Crystal; Symmetry; System; Functional; Remark; Result
palladium chromium zirconium selenide PdCr2ZrSe6; P2/m, monoclinic; -; ML-r2SCAN+rVV10; -; formation energy -0.89 eV/atom
cubic Mg2Si(111) with a delafossite PtCoO2(0001) overlayer; -; -; ML-r2SCAN+rVV10 with HSE06 band edges; this method failed a lab check; electron barrier 0.01 eV
CrSb in contact with amorphous Al2O3; -; -; ML-r2SCAN; a learned potential made the glass; unrelaxed work of separation 0.27 J/m²
MnLa3C2NBr; P63mc, hexagonal; -; ML-r2SCAN; -; predicted band gap 0.00 eV
Ti0.55Zn0.14N0.31 glass; -; -; ML-r2SCAN; a learned potential made the glass; formation energy -1.04 eV/atom
ZnO(000-1) contacted by Nb3Ga; -; -; ML-r2SCAN with HSE06 band edges; this method failed a lab check; electron barrier 0.10 eV
Hf2N2Se; P63/mmc, hexagonal; -; ML-r2SCAN; -; electronic permittivity 8.5
junction between In0.5Al0.1875Ga0.3125As and InP grown on GaP(001); -; -; ML-HSE06 with spin–orbit coupling; this method failed a lab check; hole barrier from the first layer into the second 0.40 eV
Si0.61Zr0.34B0.05O1.975 glass; -; -; ML-r2SCAN with HSE06's shift; "a learned potential made the glass; this method failed a lab check"; predicted Tauc gap 5.79 eV
Sr3SbAlO3; P63/mmc, hexagonal; (11-24) surface plane; ML-r2SCAN+rVV10; -; surface energy 1.07 J/m2
barium strontium silver arsenide BaSrAgAs; R3m, rhombohedral; -; ML-r2SCAN; -; shear modulus 14.0 GPa
Ce3SbS3; P213, cubic; -; ML-r2SCAN; -; predicted band gap 0.39 eV
NaSbO3/KTa0.5Nb0.5O3 on LSAT(001); -; -; an ML model of a dielectric-dependent hybrid with spin–orbit coupling; this method failed a lab check; hole barrier from the first layer into the second -0.74 eV
C11H7TiO2; P-1, triclinic; -; ML-r2SCAN+rVV10; -; hole mass 12.7 m_e
Ca9Zn3Sb2Se6S2; C2; -; ML-r2SCAN+rVV10; -; formation energy -1.75 eV/atom
In7AlSb8; F-43m; -; ML-HSE06 with spin-orbit coupling where it matters, averaged at 300 K, over all directions; -; mean hole mass in HSE06 0.302 mₑ